Rough figures, taken from calculations and perturbed at random.

For the complex binding energy (positive = bound) for EF at midgap of Ta on W's site next to interstitial H in 2H-WSe2 (P63/mmc), approximate HSE06 yields about 0.86 eV.
Approximate r²SCAN | a pair made of the N vacancy and B incorporated on the Si sublattice in beta-Si3N4 (remark: B_Si–v_N(-4) can rearrange into a lower defect; the host may rearrange around B_Si–v_N(-4); B_Si–v_N(-4) may not be converged) | complex binding energy (positive = bound) for B_Si^-1 + V_N^-3 -> (B_Si–V_N)^-4 | -1.4 eV
Method: approximate HSE06; property: complex binding energy (positive = bound) for EF at the VBM; structure: a pair made of an interstitial F atom and P incorporated on the Si sublattice in zincblende SiGe (an ordered alloy) (remark: P_Si–F_i(+2) can rearrange into a lower defect; P_Si(+1) can rearrange into a lower defect; F_i(+1) can rearrange into a lower defect; F_i can rearrange into a lower defect); value: about -0.4 eV.
We report the approximate HSE06 complex binding energy (positive = bound) for Be_C^-2 + N_C^+1 -> (Be_C–N_C)^-1 for Be on C's site next to N on C's site in C (Fd-3m) as about 3.9 eV.
